Machine-learning estimates, not calculations

crystal	theory	remark	result
hexagonal pentatitanium trisilicide (10-11) deposited on orthorhombic Pd₃S(001)	estimated r2SCAN+rVV10	-	ideal work of separation (W_sep) 4.36 J/m²
Fm-3m Cu(111) on Pm-3m ScRh3(111)	estimated r2SCAN+rVV10	-	ideal work of separation (W_sep) 3.58 J/m²
fcc cobalt(111) deposited on orthorhombic indium(I) iodide (001)	estimated r2SCAN+rVV10	this method failed a lab check: work of separation	ideal work of separation (W_sep) 1.15 J/m²
fcc gold(111) deposited on hexagonal titanium monoselenide (10-10)	estimated r2SCAN+rVV10	-	ideal work of separation (W_sep) 1.18 J/m²
interface between strontium(111) and wurtzite-type beryllium oxide (11−20)	estimated r2SCAN+rVV10	this method failed a lab check: a work of adhesion's change between two substrates	separation work 0.45 J/m²
P-62m TaN(10-10) on Pm-3m Ni3Si(100)	estimated r2SCAN+rVV10	-	ideal work of separation (W_sep) 4.63 J/m²
hexagonal AuSn(10-11) deposited on hexagonal PtSb(10-11)	estimated r2SCAN+rVV10	-	ideal work of separation (W_sep) 2.25 J/m²
MAX-phase Ti₂AlN(10-10) deposited on fluorite thorium dioxide (111)	estimated r2SCAN+rVV10	this method failed a lab check: work of separation	ideal work of separation (W_sep) 0.81 J/m²